Output of a DFT surrogate for known or invented materials

At the ML model of a dielectric-dependent hybrid with spin–orbit coupling level, the K0.5Ag0.5Ta0.5Nb0.5O3/KTa0.75Nb0.25O3 heterojunction grown on SrZrO3(001) (remark: this method failed a lab check) shows a VBO (K0.5Ag0.5Ta0.5Nb0.5O3 relative to KTa0.75Nb0.25O3) of 0.22 eV. According to an ML model of a dielectric-dependent hybrid with spin–orbit coupling, the β-AlIn0.5Ga0.5O3/β-Al0.75Ga1.25O3 heterojunction grown on β-Al0.75In0.25GaO3(001) (remark: this method failed a lab check) has a VBO (β-AlIn0.5Ga0.5O3 relative to β-Al0.75Ga1.25O3) of 0.10 eV. At the ML model of a dielectric-dependent hybrid with spin–orbit coupling level, the SrSnO3/YGaO3 heterojunction grown on K0.5Na0.5NbO3(001) (remark: this method failed a lab check) shows a VBO (SrSnO3 relative to YGaO3) of -0.65 eV. At the ML model of a dielectric-dependent hybrid with spin–orbit coupling level, the NaSbO3/Ba0.5Sr0.5TiO3 heterojunction grown on Ba0.5Pb0.5TiO3(001) (remark: this method failed a lab check) shows a VBO (NaSbO3 relative to Ba0.5Sr0.5TiO3) of -0.94 eV. According to an ML model of a dielectric-dependent hybrid with spin–orbit coupling, the KNbO3/Ba0.5Sr0.5ZrO3 heterojunction grown on Ca0.5Pb0.5HfO3(001) (remark: this method failed a lab check) has a VBO (KNbO3 relative to Ba0.5Sr0.5ZrO3) of 0.60 eV. At the ML model of a dielectric-dependent hybrid with spin–orbit coupling level, the LaAl0.75Sc0.25O3/KNb0.5Sb0.5O3 heterojunction grown on CaTiO3(001) (remark: this method failed a lab check) shows a VBO (LaAl0.75Sc0.25O3 relative to KNb0.5Sb0.5O3) of 0.53 eV. At the ML model of a dielectric-dependent hybrid with spin–orbit coupling level, the PbZr0.25Ti0.75O3/Ba0.5Sr0.5Hf0.75Sn0.25O3 heterojunction grown on LaScO3(001) (remark: this method failed a lab check) shows a VBO (PbZr0.25Ti0.75O3 relative to Ba0.5Sr0.5Hf0.75Sn0.25O3) of 1.48 eV. At the ML model of a dielectric-dependent hybrid with spin–orbit coupling level, the LaLuO3/LaScO3 heterojunction grown on NdScO3(001) (remark: this method failed a lab check) shows a VBO (LaLuO3 relative to LaScO3) of 0.41 eV. At the ML model of a dielectric-dependent hybrid with spin–orbit coupling level, the β-Al0.75In0.25GaO3/β-Al0.5Ga1.5O3 heterojunction grown on β-Al0.75In0.5Ga0.75O3(−201) (remark: this method failed a lab check) shows a VBO (β-Al0.75In0.25GaO3 relative to β-Al0.5Ga1.5O3) of 0.02 eV. At the ML model of a dielectric-dependent hybrid with spin–orbit coupling level, the KTaO3/Ba0.5Sr0.5Zr0.75Sn0.25O3 heterojunction grown on Ca0.5Pb0.5HfO3(001) (remark: this method failed a lab check) shows a VBO (KTaO3 relative to Ba0.5Sr0.5Zr0.75Sn0.25O3) of 0.44 eV. According to an ML model of a dielectric-dependent hybrid with spin–orbit coupling, the NaNbO3/PbHf0.25Sn0.75O3 heterojunction grown on PrScO3(001) (remark: this method failed a lab check) has a VBO (NaNbO3 relative to PbHf0.25Sn0.75O3) of -0.41 eV. According to an ML model of a dielectric-dependent hybrid with spin–orbit coupling, β-Al0.25Ga1.75O3/β-Al0.25In0.5Ga1.25O3 on β-Al0.5In0.25Ga1.25O3(001) (remark: this method failed a lab check) has a VBO (β-Al0.25Ga1.75O3 relative to β-Al0.25In0.5Ga1.25O3) of -0.15 eV. According to an ML model of a dielectric-dependent hybrid with spin–orbit coupling, the AgTa0.25Nb0.75O3/La0.5Y0.5Al0.25Lu0.75O3 heterojunction grown on Ba0.5Pb0.5TiO3(001) (remark: this method failed a lab check) has a VBO (AgTa0.25Nb0.75O3 relative to La0.5Y0.5Al0.25Lu0.75O3) of 0.31 eV. At the ML model of a dielectric-dependent hybrid with spin–orbit coupling level, the PbTiO3/Ba0.5Ca0.5SnO3 heterojunction grown on LaLuO3(001) (remark: this method failed a lab check) shows a VBO (PbTiO3 relative to Ba0.5Ca0.5SnO3) of 1.60 eV. According to an ML model of a dielectric-dependent hybrid with spin–orbit coupling, AgTaO3/Ba0.5Sr0.5TiO3 on BaTi0.75Ge0.25O3(001) (remark: this method failed a lab check) has a VBO (AgTaO3 relative to Ba0.5Sr0.5TiO3) of 0.22 eV. At the ML model of a dielectric-dependent hybrid with spin–orbit coupling level, the β-Al1.25In0.25Ga0.5O3/β-Al1.5Ga0.5O3 heterojunction grown on β-Al0.5Ga1.5O3(010) (remark: this method failed a lab check) shows a VBO (β-Al1.25In0.25Ga0.5O3 relative to β-Al1.5Ga0.5O3) of -0.01 eV.